Machine-learning estimates, not calculations

ML-estimated HSE06 gives interstitial Co next to interstitial Cr in diamond cubic Si [Fd-3m] a binding energy of the complex (positive means attraction) for p-type limit, EF = Ev of -0.09 eV.
ML-HSE06 gives Cl_O-P_O in zincite (ZnO) a binding energy of the complex (positive means attraction) for Cl_O• + P_O• ⇌ (Cl_O–P_O)•• of -0.28 eV.
estimated HSE06 gives C on Ga's site next to interstitial Cl in zinc-blende GaAs [F-43m] a binding energy of the complex (positive means attraction) for C_Ga• + Cl_i× ⇌ (C_Ga–Cl_i)• of 0.89 eV.
ML-estimated HSE06 predicts that B_Si-N_i in 4H-SiC has a binding energy of the complex (positive means attraction) for B_Si′ + N_i′ ⇌ (B_Si–N_i)′′ of 0.38 eV.
surrogate HSE06 predicts that Ga_La-Se_O in rhombohedral perovskite LaAlO3 has a binding energy of the complex (positive means attraction) for Ga_La× + Se_O•• ⇌ (Ga_La–Se_O)•• of 1.24 eV.
surrogate HSE06 gives V_O-N_i in β-Ga2O3 [#12] a binding energy of the complex (positive means attraction) for V_O× + N_i′ ⇌ (V_O–N_i)′ of 1.18 eV.
ML-predicted HSE06 gives Al on Hf's site next to Zn on Zr's site in HfZrO4 [Pc] (an ordered alloy) a binding energy of the complex (positive means attraction) for Al_Hf′ + Zn_Zr′′ ⇌ (Al_Hf–Zn_Zr)′′′ of 0.01 eV.
estimated HSE06 gives F_O-Sn_Ti in anatase (TiO2) a binding energy of the complex (positive means attraction) for F_O• + Sn_Ti× ⇌ (F_O–Sn_Ti)• of -0.03 eV.
ML-HSE06 gives I_O-Cr_i in rutile SnO2 a binding energy of the complex (positive means attraction) for n-type limit, EF = Ec of 0.31 eV.
surrogate HSE06 gives Sn_Ga-Li_i in hexagonal GaN a binding energy of the complex (positive means attraction) for Sn_Ga• + Li_i• ⇌ (Sn_Ga–Li_i)•• of -0.45 eV.
ML-predicted HSE06 predicts that As on O's site next to P on Si's site in HfSiO4 [I41/amd] has a binding energy of the complex (positive means attraction) for As_O• + P_Si• ⇌ (As_O–P_Si)•• of 0.13 eV.
surrogate HSE06 gives Fe on B's site next to interstitial H in BN [F-43m] a binding energy of the complex (positive means attraction) for n-type limit, EF = Ec of 0.52 eV.
estimated HSE06 gives Nb_Mg-Zn_Mg in MgO (magnesium oxide) [#225] a binding energy of the complex (positive means attraction) for Nb_Mg•• + Zn_Mg× ⇌ (Nb_Mg–Zn_Mg)•• of 0.22 eV.
estimated HSE06 predicts that P_Y-Ti_Y in bixbyite Y2O3 has a binding energy of the complex (positive means attraction) for P_Y′′′ + Ti_Y′ ⇌ (P_Y–Ti_Y)′′′′ of 0.57 eV.
estimated HSE06 gives As on In's site next to Ge on In's site in bixbyite In2O3 [Ia-3] a binding energy of the complex (positive means attraction) for neutral pair from neutral constituents of 0.17 eV.
ML-predicted HSE06 predicts that Cd_Al-V_O in theta-Al2O3 has a binding energy of the complex (positive means attraction) for n-type limit, EF = Ec of 1.34 eV.
ML-estimated HSE06 gives V_O-Cu_i in quartz (SiO2) [#154] a binding energy of the complex (positive means attraction) for V_O•• + Cu_i• ⇌ (V_O–Cu_i)••• of -1.45 eV.
ML-HSE06 gives Ni_Hf-V_O in monoclinic HfO2 a binding energy of the complex (positive means attraction) for Ni_Hf′′ + V_O•• ⇌ (Ni_Hf–V_O)× of 2.01 eV.
ML-HSE06 predicts that As on N's site next to Zn on Al's site in wurtzite AlN [P63mc] has a binding energy of the complex (positive means attraction) for As_N× + Zn_Al′ ⇌ (As_N–Zn_Al)′ of 0.24 eV.
ML-predicted HSE06 predicts that Ge_Ga-N_P in zinc-blende GaP has a binding energy of the complex (positive means attraction) for n-type limit, EF = Ec of 0.41 eV.
ML-predicted HSE06 gives Ga_Ge-Zn_Ge in diamond-cubic Ge [#227] a binding energy of the complex (positive means attraction) for Ga_Ge′ + Zn_Ge′′ + 2 h⁺ ⇌ (Ga_Ge–Zn_Ge)′ of -0.11 eV.
estimated HSE06 predicts that Ni_Ca-Sb_Ca in cubic CaF2 has a binding energy of the complex (positive means attraction) for EF = Ev + Eg/2 of 0.18 eV.
estimated HSE06 gives Sn_Zr-Y_Zr in baddeleyite (ZrO2) a binding energy of the complex (positive means attraction) for Sn_Zr′′ + Y_Zr′ ⇌ (Sn_Zr–Y_Zr)′′′ of -0.27 eV.
estimated HSE06 predicts that Ge_C-Ni_i in cubic diamond (C) has a binding energy of the complex (positive means attraction) for p-type limit, EF = Ev of 0.11 eV.
ML-predicted HSE06 predicts that F_O-W_Be in wurtzite BeO [#186] has a binding energy of the complex (positive means attraction) for F_O• + W_Be•• ⇌ (F_O–W_Be)••• of -1.36 eV.
ML-HSE06 predicts that As on Zn's site next to interstitial Fe in InGaZnO4 [P2/m] (an ordered alloy) has a binding energy of the complex (positive means attraction) for As_Zn••• + Fe_i•• ⇌ (As_Zn–Fe_i)••••• of -1.59 eV.
estimated HSE06 predicts that B_Ce-In_Ce in ceria (CeO2) has a binding energy of the complex (positive means attraction) for neutral pair from neutral constituents of 1.11 eV.
ML-HSE06 gives Sc_Si-H_i in sinoite (Si2N2O) a binding energy of the complex (positive means attraction) for neutral pair from neutral constituents of 5.02 eV.
ML-predicted HSE06 predicts that C on O's site next to Li on Zr's site in ZrSiO4 [I41/amd] has a binding energy of the complex (positive means attraction) for C_O••• + Li_Zr′′′ ⇌ (C_O–Li_Zr)× of 4.23 eV.
estimated HSE06 predicts that C on Si's site next to Mg on Si's site in β-Si3N4 [P63/m] has a binding energy of the complex (positive means attraction) for neutral pair from neutral constituents of 1.6 eV.
ML-estimated HSE06 predicts that Se_S-N_i in tungstenite (WS2) [#194] has a binding energy of the complex (positive means attraction) for p-type limit, EF = Ev of 0 eV.